A fitted model's guesses for possibly hypothetical materials (not first-principles results):

Task: estimate the ML-r2SCAN+rVV10 result for KTlReCl6 (space group #163).
Answer: energy offset ΔE to the next same-spin valence band 0.002 eV

Q: What does ML-r2SCAN+U give for Mn3SiO4 (space group #12)?
A: The energy offset ΔE to the next same-spin valence band is 0.190 eV.

Task: estimate the ML-r2SCAN result for Li3Eu(CO3)3 (space group Ama2).
Answer: energy offset ΔE to the next same-spin valence band 0.003 eV

Task: estimate the ML-r2SCAN+U result for NaFe3(MoO4)2(OH)6 (space group #5).
Answer: energy offset ΔE to the next same-spin valence band 0.052 eV

Task: estimate the ML-r2SCAN+U result for Hf3CrSnO9 (space group Cc).
Answer: energy offset ΔE to the next same-spin valence band 0.730 eV

Task: estimate the ML-r2SCAN+U result for BaCe7Ni3PdO20 (space group #2).
Answer: energy offset ΔE to the next same-spin valence band 0.056 eV

Q: What does ML-r2SCAN give for Ca3V2O3Se4 (space group #173)?
A: The energy offset ΔE to the next same-spin valence band is 0.001 eV.

Task: estimate the ML-r2SCAN+rVV10 result for Rb2Re2TcBr11Cl (space group #2).
Answer: energy offset ΔE to the next same-spin valence band 0.017 eV

Q: What does ML-r2SCAN+U give for Zn3Co2Mn4O12 (space group #15)?
A: The energy offset ΔE to the next same-spin valence band is 0.054 eV.

Q: What does ML-r2SCAN+U give for KNaMnO2 (space group #146)?
A: The energy offset ΔE to the next same-spin valence band is 0.002 eV.

Q: What does ML-r2SCAN+U give for Ba2CrNbO6 (space group #12)?
A: The energy offset ΔE to the next same-spin valence band is 0.099 eV.

Q: What does ML-r2SCAN+rVV10 give for Ag3Ce3PaS8 (space group #166)?
A: The energy offset ΔE to the next same-spin valence band is 0.131 eV.

Task: estimate the ML-r2SCAN+rVV10 result for Cs4Y4Mn4Se3S9 (space group P-1).
Answer: energy offset ΔE to the next same-spin valence band 0.021 eV

Task: estimate the ML-r2SCAN result for K4RuO5 (space group C2).
Answer: energy offset ΔE to the next same-spin valence band 0.025 eV

Q: What does ML-r2SCAN+U give for Mn3Cr2Ti(ZnO4)6 (space group #1)?
A: The energy offset ΔE to the next same-spin valence band is 0.065 eV.

Q: What does ML-r2SCAN+U give for AlMoO4 (space group #15)?
A: The energy offset ΔE to the next same-spin valence band is 0.026 eV.